Machine-learning estimates for real and hypothetical materials (not calculations).

## Ba₅As₂Te₂ in Cmcm, neutral tellurium vacancy, Te-rich limit
ML-r²SCAN+rVV10 results
ΔE_f: 4.36 eV

## Pt₂S₃ in R3̄m, neutral platinum vacancy, Pt-rich limit
ML-r²SCAN+rVV10 results
ΔE_f: 2.59 eV

## AlTaO₄ in I4₁/a, neutral tantalum vacancy, Ta-rich limit
ML-DFT-r2SCAN results
ΔE_f: 16.31 eV

## Pb3TeO6 in C2/m, neutral Pb vacancy, Pb-rich
ML-DFT-r2SCAN results
ΔE_f: 4.50 eV

## Na₂MgZnP₂ in Pna2₁, neutral sodium vacancy, Na-rich limit
ML-DFT-r2SCAN results
ΔE_f: 1.87 eV

## CaNi2P2 in I4/mmm, neutral Ni vacancy, Ni-rich
ML-DFT-r2SCAN results
ΔE_f: 0.87 eV

## BaRh2Au2 in Fddd, neutral Au vacancy, Au-rich
ML-DFT-r2SCAN results
ΔE_f: 1.24 eV

## Y₇RuAg₁₂ in R3̄, neutral silver vacancy, Ag-rich limit
ML-r²SCAN+rVV10 results
ΔE_f: 0.85 eV